Values estimated by a neural network (not first-principles results)

trigonal ScTi3Pd12 (P-31m) by ML-r2SCAN -> K_0 186 GPa
tetragonal Ba2Mn3CdSn4O16 (I4/m) by ML-r²SCAN+U -> modulus of rigidity (G) 70 GPa
Ca2Ga2S6 (P21/c), Br on S's site by ML-r²SCAN with HSE06 band edges (remark: further charges may be stable) -> charge-state transition level (+1/0) referenced to the VBM 1.8 eV
HfPt2Zn2 (Cmcm) by ML-PBEsol -> modulus of rigidity (G) 60 GPa